Estimates, from a fitted model

ML-estimated band gap [eV]:
As₂Ga₄O₉ 4.0
Li₂SrP₂S₇ 3.2
Ca₀.₆Mg₀.₄MoN₂ 1.3
cubic CuTiGeSe₄ [Fd-3m, no. 227] 0.43
LiCrPO4(OH) 3.4
PdHgSBr 1.9
Cu₀.₉₉₅Pr₀.₀₀₅O 1.4
InSb₀.₁P₀.₉ 1.1
CdS₀.₉₂Ta₀.₀₈O₄ 5.4
La3AgGeTe7 [P63] 1.2
Mo₃NiSrO₈ 1.1
SrLi2Ta1.94Ru0.06O7 3.4
Na6AsS5Cl 2.8
KNb₂.₉₇Ta₀.₀₃Se₂O₁₂ 3.5
Nd₂GeO₅ 5.1
Cs1.94K0.06AgBiBr6 2.1